compound & functional & remark & work of separation [J/m²] \\
\hline
hexagonal Ti (0001)/tetragonal Sr$_3$SiO$_5$ (101) & ML-r2SCAN+rVV10 & this method failed a lab check & 2.1 \\